Machine-learning estimates for possibly hypothetical materials (not simulated directly)

| Crystal | Space group | Case | Theory | Result |
|---|---|---|---|---|
| Pt1 Rh1 Se2 | Amm2 | - | ML-DFT-r2SCAN | minimum unscreened ħω_p over polarizations 2.07 eV |
| NaRbO | P4/nmm | - | ML-r²SCAN + SOC | VB spin-splitting coefficient α 0.0000 eV Å |
| Au1 Np1 S2 | R-3m | - | ML-r²SCAN+rVV10 | bandgap calculated with spin–orbit coupling (SOC) 0.44 eV |
| HfF4 | P21/c | at 300 K | ML-DFT-r2SCAN | lattice thermal diffusivity 1.49 mm²/s |